## Zr2Pd6Ge3 (zirconium palladium germanide) (P-62m)
ML-r²SCAN results
plasma frequency: 2.63 eV

## BaTb2S4 (barium terbium sulfide) (Pnma)
ML-r²SCAN+rVV10 results
remark: without LO-TO splitting
top optical phonon: 329 cm⁻¹

## Ca3O2Se (Cmcm)
ML-HSE06 results
predicted band gap: 3.60 eV

## Tl3Be2(PO4)F4 (I-4), (100) face
ML-r²SCAN results
surface energy: 0.28 J/m²

## ScClO3 (Pnma), (100) face, from the bulk band edges
ML-r²SCAN results
ionization potential: 7.18 eV

## monolayer MoS2 on Re(0001)
ML-r²SCAN+rVV10 results
unrelaxed work of separation: 1.61 J/m²

## hafnium phosphorus zinc tin oxide glass (P/(Hf+P+Zn+Sn) = 0.28, Zn/(Hf+P+Zn+Sn) = 0.24, Sn/(Hf+P+Zn+Sn) = 0.18)
ML-r²SCAN+rVV10 results
remark: a learned potential made the glass
Young's modulus: 94 GPa

## Ga2AsP(110) covered by Ta2Si
ML-r²SCAN results
interface energy: 1.34 J/m²

## CaBi2O6 (calcium bismuth oxide) (P42/mnm)
ML-HSE06 results
predicted band gap: 0.86 eV

## SiSrON glass (32.9 at.% Si, 8.8 at.% Sr, 25.7 at.% O and 32.7 at.% N)
ML-r²SCAN+rVV10 results
remark: a learned potential made the glass
density: 3.21 g/cm³

## Li4CaCr3F12 (lithium calcium chromium fluoride) (R-3)
ML-r²SCAN+rVV10 results
predicted band gap: 1.54 eV

## Ba4RuTi2O10 (barium ruthenium titanium oxide) (Cmce), vacancy on the barium sublattice, in the growth that favours it most
ML-r²SCAN with HSE06 band edges results
remark: further charges may be stable
formation energy with Fermi level in mid gap: 0.75 eV

## FrNbN2 (francium niobium nitride) (P63mc), (10-10) face
ML-r²SCAN results
ionization potential: 2.73 eV

## Pd14InBi intermetallic (P4/mmm), (103) face
ML-r²SCAN results
surface energy: 1.43 J/m²

## SiMgON glass (31.9 at.% Si, 8.5 at.% Mg, 34.6 at.% O and 25.1 at.% N)
ML-r²SCAN+rVV10 results
remark: a learned potential made the glass
Young's modulus: 143 GPa

## SiBON glass (29.3 at.% Si, 9.8 at.% B, 36.6 at.% O and 24.4 at.% N)
ML-r²SCAN+rVV10 results
remark: a learned potential made the glass
density: 2.43 g/cm³